Machine-learning estimates, not calculations

When interstitially diffusing Au carrying total charge +1 in cubic BN is calculated with ML-r2SCAN, the hopping barrier for long-range diffusion is 1.42 eV. We ran surrogate r2SCAN on mobile interstitial Ag in charge state +2 in β-Ga2O3 and found that its hopping barrier for long-range diffusion is 0.24 eV. When vacancy-mediated S_C (V_C partner) carrying total charge -2 in SiC (3C) is calculated with ML-predicted HSE06, the activation energy for migration is 4.4 eV. When mobile interstitial Pd in the +2 charge state in HfO2 in P21/c (monoclinic) is calculated with estimated r2SCAN, the diffusion barrier is 3.7 eV. We ran ML-r2SCAN on Co interstitial with charge 0 in fluorite CaF2 and found that its hopping barrier for long-range diffusion is 1.09 eV. When W interstitial [+1] in orthorhombic Si2N2O is calculated with ML-r2SCAN, the migration barrier is 0.92 eV. When calcium hopping via vacancies in TiN in Fm-3m (rock-salt, on N's site, paired with a vacancy of N) is calculated with ML-estimated r2SCAN, the migration energy is 3.46 eV. We ran ML-predicted r2SCAN on Ru(i) in charge state 0 in bulk 2H-MoS2 and found that its kinetic barrier to long-range diffusion is 1.33 eV.